Estimated by a model fitted to DFT

When the P6_3/mmc AuSn(0001)/Cmcm CaAg(001) interface is calculated with ML-predicted r2SCAN+rVV10, the work of separation is 2.3 J/m².
We ran ML-predicted r2SCAN+rVV10 on the Pm-3m TiIr3(111)/Fm-3m Co2MnSi(110) interface and found that its work of separation is 4.8 J/m².
When the Fm-3m Pt(100)/I4_1/amd ScVO4(110) interface is calculated with ML-predicted r2SCAN+rVV10 (remark: this method failed a lab check: work of separation), the work of separation is 1 J/m².
When the Cmcm HfSi2(010)/P6_3/mmc Ta2AlC(0001) interface is calculated with ML-predicted r2SCAN+rVV10, the work of separation is 5.2 J/m².
We ran ML-predicted r2SCAN+rVV10 on the P6_3/mmc Hf(0001)/Pm-3m VRh3(111) interface and found that its work of separation is 5.3 J/m².
When the Fm-3m Rh2P(111)/Pnnm CaCl2(100) interface is calculated with ML-predicted r2SCAN+rVV10 (remark: this method failed a lab check: work of separation), the work of separation is 0.4 J/m².
When P42/mnm V8N(100) on Pm-3m LaCd(111) is calculated with ML-predicted r2SCAN+rVV10, the work of separation is 2.9 J/m².
We ran ML-predicted r2SCAN+rVV10 on the Cmcm LaRh(010)/P6_3/mmc AgCoO2(0001) interface (remark: this method failed a lab check: work of separation) and found that its work of separation is 2.8 J/m².
We ran ML-predicted r2SCAN+rVV10 on the Immm CsS(010)/P6_3/mmc Na3P(10-10) interface and found that its work of separation is 0.3 J/m².
When the C2/m Nb6C5(110)/P6/mmm YSi2(11-20) interface is calculated with ML-predicted r2SCAN+rVV10, the work of separation is 2.4 J/m².
We ran ML-predicted r2SCAN+rVV10 on the Pnma CoB(001)/P4/nmm InBi(001) interface and found that its work of separation is 1.3 J/m².
We ran ML-predicted r2SCAN+rVV10 on the Cmcm BaPd(010)/Pm-3m HfRu(110) interface and found that its work of separation is 1.9 J/m².
We ran ML-predicted r2SCAN+rVV10 on the I4/mcm Ta5Si3(110)/Pm-3m TiRu(110) interface and found that its work of separation is 4.6 J/m².
When the P6/mmm ZrB2(10-11)/Pnma Ca2Si(100) interface is calculated with ML-predicted r2SCAN+rVV10 (remark: this method failed a lab check: work of separation), the work of separation is 1.6 J/m².
When the Fm-3m ScS(100)/I4/mcm Mo5Si3(101) interface is calculated with ML-predicted r2SCAN+rVV10, the work of separation is 2.1 J/m².
When the P4/mmm PdHg(101)/P-6m2 MoC(10-10) interface is calculated with ML-predicted r2SCAN+rVV10, the work of separation is 2.6 J/m².
We ran ML-predicted r2SCAN+rVV10 on the Pm-3m CoGa(110)/Pnma LaRhO3(100) interface (remark: this method failed a lab check: work of separation) and found that its work of separation is 2 J/m².
When the R-3m RbLaSe2(10-14)/Fmmm Rb2P3(001) interface is calculated with ML-predicted r2SCAN+rVV10, the work of separation is 0.3 J/m².
When the Pm-3m TiRu(111)/P-6m2 WC(11-20) interface is calculated with ML-predicted r2SCAN+rVV10, the work of separation is 4.6 J/m².
We ran ML-predicted r2SCAN+rVV10 on the Pmmn CuTe(001)/P6_3/mmc MoSe2(0001) interface (remark: this method failed a lab check: work of separation) and found that its work of separation is 0.3 J/m².
When the P4_2/mnm IrO2(110)/P6_3/mmc Ta2GaC(0001) interface is calculated with ML-predicted r2SCAN+rVV10, the work of separation is 5 J/m².
When K(110)/BeO(10−10) (wurtzite type) is calculated with ML-predicted r2SCAN+rVV10 (remark: this method failed a lab check: a work of adhesion's change between two substrates), the work of separation is 0.4 J/m².
When the Cmc2_1 Ge2ON2(010)/P3_121 BeF2(10-10) interface is calculated with ML-predicted r2SCAN+rVV10, the work of separation is 1.9 J/m².
We ran ML-predicted r2SCAN+rVV10 on the Fm-3m MgS(100)/R-3m NaYS2(10-14) interface and found that its work of separation is 0.4 J/m².
When P6/mmm LaGa2(10-12) on Pa-3 ZnSe2(100) is calculated with ML-predicted r2SCAN+rVV10 (remark: this method failed a lab check: work of separation), the work of separation is 2.9 J/m².
We ran ML-predicted r2SCAN+rVV10 on Pnma PtSi(101) on F-43m GaAs(110) (remark: this method failed a lab check: work of separation) and found that its work of separation is 1.4 J/m².
We ran ML-predicted r2SCAN+rVV10 on the P6/mmm BaAg5(0001)/I4/mmm TiAl3(101) interface and found that its work of separation is 2.3 J/m².
When the P-3m1 MgBe2N2(0001)/R-3 ZnTiO3(0001) interface is calculated with ML-predicted r2SCAN+rVV10, the work of separation is 1.9 J/m².
We ran ML-predicted r2SCAN+rVV10 on the Fm-3m LaSb(100)/Fd-3m Pd13Te3(100) interface and found that its work of separation is 2.3 J/m².
When the Pm-3m SrMg(111)/P-3m1 Ba5Nb4O15(0001) interface is calculated with ML-predicted r2SCAN+rVV10 (remark: this method failed a lab check: work of separation), the work of separation is 2.2 J/m².
We ran ML-predicted r2SCAN+rVV10 on the Pm-3m Cu3Au(100)/I4/mcm CuAl2(101) interface and found that its work of separation is 3.1 J/m².
When Pt(001)/HfO2(111) (baddeleyite structure) is calculated with ML-predicted r2SCAN+rVV10 (remark: this method failed a lab check: a work of adhesion's change between two substrates), the work of separation is 1.3 J/m².